# ML estimates for possibly hypothetical materials (not simulated directly)

| Compound | Symmetry | Functional | Remark | Predicted Eg [eV] |
|---|---|---|---|---|
| C5H4N2O5Sr | #14 | ML-HSE06 hybrid DFT | - | 4.57 |
| magnesium manganese nitride Mg4MnN4 | #73 | ML-HSE06 hybrid DFT | - | 1.43 |
| Cu3Cd(OH)6Br2 | #166 | ML-HSE06 hybrid DFT | - | 3.45 |
| B2ZnMnO5 | Cmc21 | ML-HSE06 hybrid DFT | - | 4.22 |
| La4NpAgH2Cl18 | #2 | ML-HSE06 hybrid DFT | - | 2.56 |
| Sr2BN2I | R-3m | ML-GW (G0W0 from r2SCAN) | - | 4.65 |
| manganese cobalt silicide Mn3Co3Si13 | #1 | ML-HSE06 hybrid DFT | - | 0.53 |
| Sm2Be3Sb4S12 | #2 | ML-HSE06 hybrid DFT | 4f levels left out | 2.38 |